Estimates, from a fitted model

# ML-estimated C_11 [GPa]; ML-estimated Debye temperature Θ_D [kelvins]; ML-estimated formation energy [eV atom⁻¹]; ML-estimated thermal conductivity κ [W/(m K)]
V0.81Cr0.19 | 250 399 -0.03 33.4
Fe0.68Pd0.32 | 190 346 -0.06 59
Mo3Sb3.17Te3.83 | 150 253 -0.23 3.69
Ag6AsClO5 | 90 187 -0.61 0.74
GaAg2 | 130 241 -0.05 68
Cr3Fe2Pt5 | 320 339 -0.29 24.1
Dy2Pt2O7 | 360 403 -2.24 5.9
ZnIn6Hg3Te13 | 45 158 -0.37 0.94
Fm-3m Mn23Al23Rh54 | 250 356 -0.71 25.9
Sr4Ho2TiN6 | 160 361 -1.37 1.90
CuP3I2Br9 | 16 114 -0.42 0.71
TeBr2 | 20 125 -0.32 0.97
Ca2O | 80 337 -2.14 78
MgCu | 90 341 -0.10 195
NdAlSe3 | 90 252 -1.65 0.90
MoH4 | 160 496 0.14 29.1
Ia-3d Mg3Dy2Si3O12 | 250 601 -3.42 3.53
Cu2FeO | 180 308 -0.51 13.0
Ag0.99Au0.01 | 130 224 0.00 418
NaGaCo | 100 264 -0.12 11.3
CoGe5 | 170 342 -0.06 19.1
Zr3Ge | 200 283 -0.62 9.5
SrSc2Cu2MoO9 | 230 463 -2.53 2.25
CaPbF4 | 110 305 -3.25 1.61
Na7Cr2ICl12 | 32 227 -1.79 0.88
YbY3 | 49 182 -0.02 5.0
Zn2Li2Se3 | 70 286 -1.09 2.76
YbGa3 | 120 260 -0.47 29.9
Ta0.96Mo0.04 | 280 265 -0.02 38.2
La0.59Pr0.41 | 45 144 -0.07 8.5
P63/mmc Ti0.8Zr0.2 | 150 322 -0.04 15.6
CuNi2 | 240 422 -0.01 121